## Ti₂CCl₂/1L GeSe junction
ML-r2SCAN+rVV10 results
unrelaxed work of separation: 0.27 J/m²

## TePt₃O₉ (Cc)
ML-HSE06 results
electronic permittivity: 6.69

## Pm₂CuSi₂H₂Pd₁₂ (C2)
ML-r2SCAN results
formation energy: -0.62 eV per atom

## amorphous HfYOx (Hf:Y = 75:25)
ML-r2SCAN+rVV10 results
remark: a learned potential made the glass
Young's modulus: 141 GPa